Si(100)/LaOF(001)
functional: ML-r2SCAN+rVV10
remark: this method failed a lab check
work of separation: 1.27 J/m²

Ca2CdTeO6 (R3)
functional: ML-r2SCAN meta-GGA
shear modulus: 47.2 GPa

Pb4SnF10 (R-3m, rhombohedral), Ce-on-Sn substitution (Ce_{Sn})
functional: ML-HSE06 hybrid DFT
remark: further charges may be stable
transition level above valence band (0/-1): 3.95 eV

RbCrTe2 (R-3m, rhombohedral)
functional: ML-r2SCAN and r2SCAN+rVV10
electronic permittivity: 9.0

Rb3La3PuTe8 (R-3m, rhombohedral)
functional: ML-r2SCAN+rVV10
mean electron effective mass: 8.3 m_e

AlP (aluminum monophosphide) (F-43m, cubic), interstitial B (B_{i})
functional: an ML model of the study of a defect (r2SCAN, against HSE06's band edges)
remark: further charges may be stable
defect's formation energy in mid-gap, under the growth that favours it: 4.51 eV

antimony in palladium at 400 K
functional: ML-r2SCAN meta-GGA
free energy of segregation to grain boundaries: -0.42 eV

Ti(0001) on Hf-ended SrHfO3(010) (orthorhombic perovskite structure)
functional: ML-r2SCAN+rVV10 with HSE06 band edges
electron barrier: 1.45 eV

La5Sc5MnFeC6(110) (P1, triclinic)
functional: ML-r2SCAN meta-GGA
work function: 2.60 eV

Rh4Ru2Al(10-14) (R-3m, rhombohedral)
functional: ML-RPBE
adsorption energy of O by RPBE: -0.06 eV

SrZnAsF (P4/nmm)
functional: ML-r2SCAN meta-GGA
mean electron effective mass: 0.254 m_e

non-crystalline Ge0.14As0.33Te0.53
functional: ML-r2SCAN+rVV10
remark: a learned potential made the glass
formation energy: 0.10 eV/atom

BaNaTi2Cr2F15 (P312, trigonal)
functional: ML-r2SCAN+U
mean electron effective mass: 35 m_e

MgTa2N4 (Pnma, orthorhombic), N self-interstitial (N_{i})
functional: ML-DD-RSH-CAM
remark: further charges may be stable
transition level above valence band (+1/0): 0.90 eV

Sr2PdBiSb (P-6m2, hexagonal)
functional: ML-r2SCAN+D4
predicted band gap: 0.00 eV

non-crystalline Ge0.45As0.3Se0.25
functional: ML-r2SCAN with HSE06's shift
remark: a learned potential made the glass; this method failed a lab check
predicted Tauc gap: 0.57 eV